Surrogate-model predictions

With estimated r2SCAN+rVV10, we obtain for a film of α-Ti<sub>3</sub>SiC<sub>2</sub>(0001) on hexagonal LaGa<sub>2</sub>(10-11) a work of separation of 2.91 J/m².

With estimated r2SCAN+rVV10, we obtain for a film of tetragonal Ta<sub>4</sub>N<sub>5</sub>(001) on orthorhombic InI(010) (remark: this method failed a lab check: work of separation) a work of separation of 0.89 J/m².

With estimated r2SCAN+rVV10, we obtain for Fd-3m YPt2(111) on P6/mmm TaB2(0001) a work of separation of 4.85 J/m².

Calculations on a film of tetragonal Ti<sub>5</sub>Se<sub>4</sub>(110) on cubic TaC(100) with estimated r2SCAN+rVV10 yield a work of separation of 1.12 J/m².

Calculations on Cmcm AgCuS(100) on P-6m2 InSe(0001) with estimated r2SCAN+rVV10 yield a work of separation of 0.24 J/m².

With estimated r2SCAN+rVV10, we obtain for NiGe(011) covered by Tl(0001) (remark: this method has passed no lab check, and failed one on pairs that react) a work of separation of 1.36 J/m².

With estimated r2SCAN+rVV10, we obtain for a film of orthorhombic MoO<sub>3</sub>(100) on orthorhombic ZrGeTe<sub>4</sub>(010) a work of separation of 0.25 J/m².

Calculations on a film of tetragonal HfSiS(001) on fcc Cu(100) with estimated r2SCAN+rVV10 yield a work of separation of 1.44 J/m².

With estimated r2SCAN+rVV10, we obtain for a film of L12 Ni<sub>3</sub>Si(100) on rhombohedral NaTlO<sub>2</sub>(10-14) (remark: this method failed a lab check: work of separation) a work of separation of 2.35 J/m².

Calculations on ZnGa<sub>2</sub>O<sub>4</sub>(001) covered by Cu<sub>3</sub>Au(111) with estimated r2SCAN+rVV10 (remark: this method failed a lab check: a work of adhesion's change between two substrates) yield a work of separation of 1.16 J/m².

Calculations on a film of hexagonal Mg(0001) on hexagonal Ho(10-10) with estimated r2SCAN+rVV10 yield a work of separation of 1.85 J/m².

Calculations on a film of hexagonal Hf(0001) on NaCl-type NdTe(100) with estimated r2SCAN+rVV10 yield a work of separation of 1.89 J/m².